TaOsS4 bilayer / ML-r2SCAN+rVV10 (remark: this method failed a lab check) / interlayer separation energy: 0.362 J m⁻²
bilayer SiV2S4 / ML-r2SCAN+rVV10 (remark: this method failed a lab check) / interlayer separation energy: 0.311 J m⁻²
bilayer NbOCl2 / ML-r2SCAN+rVV10 (remark: this method failed a lab check) / interlayer separation energy: 0.218 J m⁻²
MnHS3 bilayer / ML-r2SCAN+rVV10 (remark: this method failed a lab check) / interlayer separation energy: 0.311 J m⁻²
MgTl2Te4 bilayer / ML-r2SCAN+rVV10 (remark: this method failed a lab check) / interlayer separation energy: 0.286 J m⁻²
two-layer TiCl3 (bulk space group 151) / ML-r2SCAN+rVV10 (remark: this method failed a lab check) / interlayer separation energy: 0.187 J m⁻²
NbCoTe4 bilayer / ML-r2SCAN+rVV10 (remark: this method failed a lab check) / interlayer separation energy: 0.365 J m⁻²
NbRuSe4 bilayer / ML-r2SCAN+rVV10 (remark: this method failed a lab check) / interlayer separation energy: 0.371 J m⁻²